# Neural-network predictions (not simulated directly)

With ML-DFT (r2SCAN), we obtain for (Al,Ra)Ox-inserted amorphous SiO2/HfO2 (inserted cations: 50% Al, 50% Ra) (remark: a learned potential made the glass; this method failed a lab check; the HfO2 is largely crystalline) a threshold voltage shift ΔVth of -0.607 V.
With ML-DFT (r2SCAN), we obtain for (Sr,Ta)Ox-inserted amorphous SiO2/HfO2 (inserted cations: 50% Sr, 50% Ta) (remark: a learned potential made the glass; this method failed a lab check; the HfO2 is largely crystalline) a threshold voltage shift ΔVth of -0.639 V.
With ML-DFT (r2SCAN), we obtain for amorphous SiO2/HfO2 with an oxide layer of 75% Cs and 25% Be (remark: a learned potential made the glass; this method failed a lab check; the HfO2 is largely crystalline) a threshold voltage shift ΔVth of -1.914 V.
With ML-DFT (r2SCAN), we obtain for amorphous SiO2/HfO2 with an oxide layer of 50% B and 50% Ca (remark: a learned potential made the glass; this method failed a lab check; the HfO2 is largely crystalline) a threshold voltage shift ΔVth of -0.605 V.
With ML-DFT (r2SCAN), we obtain for (B,Cs)Ox-inserted amorphous SiO2/HfO2 (inserted cations: 75% B, 25% Cs) (remark: a learned potential made the glass; this method failed a lab check; the HfO2 is largely crystalline) a threshold voltage shift ΔVth of -0.968 V.
Calculations on amorphous SiO2/HfO2 with an oxide layer of 50% Ca and 50% Dy with ML-DFT (r2SCAN) (remark: a learned potential made the glass; this method failed a lab check; the HfO2 is largely crystalline) yield a threshold voltage shift ΔVth of -0.663 V.
With ML-DFT (r2SCAN), we obtain for (Gd,V)Ox-inserted amorphous SiO2/HfO2 (inserted cations: 50% Gd, 50% V) (remark: a learned potential made the glass; this method failed a lab check; the HfO2 is largely crystalline) a threshold voltage shift ΔVth of -0.259 V.
Calculations on (Gd,Sm)Ox-inserted amorphous SiO2/HfO2 (inserted cations: 75% Gd, 25% Sm) with ML-DFT (r2SCAN) (remark: a learned potential made the glass; this method failed a lab check; the HfO2 is largely crystalline) yield a threshold voltage shift ΔVth of -0.461 V.
With ML-DFT (r2SCAN), we obtain for amorphous SiO2/HfO2 with an oxide layer of 50% Ag and 50% Th (remark: a learned potential made the glass; this method failed a lab check; the HfO2 is largely crystalline) a threshold voltage shift ΔVth of -0.761 V.
With ML-DFT (r2SCAN), we obtain for amorphous SiO2/HfO2 with an oxide layer of 75% V and 25% Ho (remark: a learned potential made the glass; this method failed a lab check; the HfO2 is largely crystalline) a threshold voltage shift ΔVth of -0.195 V.
Calculations on (Ra,Ho)Ox-inserted amorphous SiO2/HfO2 (inserted cations: 75% Ra, 25% Ho) with ML-DFT (r2SCAN) (remark: a learned potential made the glass; this method failed a lab check; the HfO2 is largely crystalline) yield a threshold voltage shift ΔVth of -0.929 V.
With ML-DFT (r2SCAN), we obtain for (Nb,Gd)Ox-inserted amorphous SiO2/HfO2 (inserted cations: 50% Nb, 50% Gd) (remark: a learned potential made the glass; this method failed a lab check; the HfO2 is largely crystalline) a threshold voltage shift ΔVth of -0.207 V.
Calculations on (B,Bi)Ox-inserted amorphous SiO2/HfO2 (inserted cations: 75% B, 25% Bi) with ML-DFT (r2SCAN) (remark: a learned potential made the glass; this method failed a lab check; the HfO2 is largely crystalline) yield a threshold voltage shift ΔVth of -0.454 V.
With ML-DFT (r2SCAN), we obtain for amorphous SiO2/HfO2 with an oxide layer of 50% Ag and 50% Y (remark: a learned potential made the glass; this method failed a lab check; the HfO2 is largely crystalline) a threshold voltage shift ΔVth of -0.855 V.
With ML-DFT (r2SCAN), we obtain for (Gd,Ba)Ox-inserted amorphous SiO2/HfO2 (inserted cations: 75% Gd, 25% Ba) (remark: a learned potential made the glass; this method failed a lab check; the HfO2 is largely crystalline) a threshold voltage shift ΔVth of -0.748 V.
With ML-DFT (r2SCAN), we obtain for (Zr,Sc)Ox-inserted amorphous SiO2/HfO2 (inserted cations: 75% Zr, 25% Sc) (remark: a learned potential made the glass; this method failed a lab check; the HfO2 is largely crystalline) a threshold voltage shift ΔVth of -0.087 V.